| Compound | Method | Remark | Result |
|---|---|---|---|
| HfSi(111) covered by Sr(111) | ML-r²SCAN+rVV10 | this method failed a lab check | interfacial cleavage energy 1.68 J/m² |
| a-Si₀.₉₆Mg₀.₀₄O₁.₉₆ | ML-r2SCAN | a learned potential made the glass | formation energy per atom -2.92 eV/atom |